Machine-learning estimates (not calculations)

Crystal  Symmetry  Case  Method  Remark  E_form at the VBM (q = +2) [eV]
FMgSbSr  P4/nmm, #129  Co_Mg center, growth conditions giving the lowest defect formation energy  ML-r2SCAN with HSE06 band edges  further charges may be stable  1.05
Ca2MgO6Te  C2/m, #12  Mg_Ca center, growth conditions giving the lowest defect formation energy  ML-r2SCAN with HSE06 band edges  further charges may be stable  0.21
AsIn2Se4  P4/nnc  S on Se's site, in the growth that favours it most  ML-r2SCAN+rVV10 with HSE06 band edges  further charges may be stable  0.31
Na2TeO3  P-3  O vacancy, in the growth that favours it most  ML-r2SCAN with HSE06 band edges  further charges may be stable  -2.20